Neural-network predictions:

| crystal | theory | remark | result |
|---|---|---|---|
| PbZr0.25Ti0.75O3/La0.5Bi0.5Al0.25Sc0.75O3 heterojunction, pseudomorphic on PrScO3(001) | an ML model of a dielectric-dependent hybrid + SOC | this method failed a lab check | conduction band offset ΔE_c (positive if lower in PbZr0.25Ti0.75O3) 1.03 eV |
| YAlO3/SrZrO3 heterojunction, pseudomorphic on SrTiO3(001) | an ML model of a dielectric-dependent hybrid + SOC | this method failed a lab check | conduction band offset ΔE_c (positive if lower in YAlO3) -1.37 eV |